Estimates, from a fitted model

Note that the room-temperature ML-estimated characteristic Debye temperature of Ti5P7Pd9 is 302 K.

The ML-estimated θ_D of MoNi$_{4}$Zr$_{5}$ is usually quoted as 285 kelvin.

Product: GdBi2
ML-estimated Debye characteristic temperature: 167 K

Hint: Pd2NdAs2 (I4/mmm) has an ML-estimated θ_D of 290 kelvin.